# Machine-learning estimates for known or invented materials

Within ML-r2SCAN+rVV10, monoclinic KRb3Cd2Cl6F2 (space group Cc) is found to have a hole mass of 5.7 m_e.
Within ML-r2SCAN+rVV10, amorphous Hf₂₇.₁Nb₄Al₂O₆₇ (remark: a learned potential made the glass) is found to have a formation energy of -3.60 eV/atom.
Within ML-r2SCAN+rVV10, triclinic SrSn2Ge3Se3S3 (space group P1) is found to have an estimated band gap of 0.85 eV.
Within ML-r2SCAN+rVV10 with HSE06 band edges, R-3 CrBr3(0001) on Fm-3m BaS(100) is found to have a valence offset (film less substrate) of -1.76 eV.
Within an ML model of the study of a defect (r2SCAN, against HSE06's band edges), interstitial H in Al2Ge2O7 (space group C2/c) (remark: further charges may be stable) is found to have a defect's formation energy in mid-gap, under the growth that favours it of 0.42 eV.
a film of cubic calcium sulfide (100) on rhombohedral antimony telluride (0001) was studied in ML-r2SCAN+rVV10 (remark: this method failed a lab check), where its work of separation equals 0.32 J/m².
amorphous Si69Li31 oxide was studied in ML-r2SCAN meta-GGA (remark: a learned potential made the glass), where its static dielectric constant equals 5.22.
a hexagonal ZnTi3Te2(10-10) slab (space group P63/mmc) was studied in ML-RPBE, where its adsorption energy of H by RPBE equals -0.70 eV.
a largely disordered ScAg gate on a-Al2O3 was studied in ML-r2SCAN meta-GGA (remark: a learned potential made the glass), where its unrelaxed work of separation equals 3.74 J/m².
A pair of B_Th and Th_B antisite defects in trigonal LaThBO5 (space group P31) (charge: 0) was studied in ML-r2SCAN meta-GGA, where its energy to exchange two nearby atoms equals 5.01 eV.
Within ML-HSE06 with spin-orbit coupling where it matters, over all directions, trigonal Rb3K3P2 (space group P3m1) is found to have an electron effective mass of 0.213 electron masses.
Within ML-HSE06 hybrid DFT, an orthorhombic Ba3InAs3(210) slab (space group Pnma) (from the bulk band edges) is found to have an ionization energy of 3.27 eV.
Within ML-r2SCAN with HSE06 band edges, Al on Zn's site in Zn2Ga2O5 (space group P-1) (in the growth that favours it most) (remark: further charges may be stable) is found to have a formation energy with Fermi level in mid gap of -0.96 eV.
Pt2Sn3 on 6H-SiC(000-1) was studied in ML-r2SCAN with HSE06 band edges (remark: this method failed a lab check), where its electron barrier equals 1.05 eV.
Within ML-r2SCAN+rVV10, amorphous La0.36Ti0.35Hf0.29O1.82 (remark: a learned potential made the glass) is found to have a density of 6.42 g/cm³.
a stack with a mixed oxide of magnesium (50%) and samarium (50%) between amorphous SiO2 and amorphous HfO2 was studied in ML-r2SCAN meta-GGA (remark: a learned potential made the glass; this method failed a lab check; the HfO2 is largely crystalline), where its threshold shift equals -0.430 V.